Predictions of a model fitted to DFT

Calculations on the (001) surface of monoclinic AgIn9As4Se8 in C2, monoclinic with ML-r²SCAN yield an ionization energy of 5.6 eV. With ML-r2SCAN+rVV10, we obtain for the (110) surface of tetragonal ZnGa2Te4 (zinc gallium telluride) in I-42m, tetragonal an ionization energy of 5.4 eV. Calculations on the (101) surface of AlTiNbO6 in Cmmm with ML-r²SCAN yield an ionization energy of 7.4 eV. Calculations on the (001) surface of orthorhombic RbCuUS3 in Cmcm, orthorhombic with ML-r²SCAN yield an ionization energy of 3.6 eV. Calculations on the (100) surface of orthorhombic SrNd2O4 in Cmce, orthorhombic with ML-r²SCAN (remark: 4f levels left out) yield an ionization energy of 4.9 eV. With ML-r²SCAN, we obtain for the (100) surface of SrCoPdPb3F14 in P1 an ionization energy of 7.2 eV. Calculations on the (10-1) surface of monoclinic ordered Ba0.5Sr0.5Cu2Te2 in P21/m, monoclinic with ML-r²SCAN yield an ionization energy of 3.9 eV. Calculations on the (20-1) surface of monoclinic CuInGaO4 in P2/m, monoclinic with ML-r²SCAN yield an ionization energy of 6.0 eV.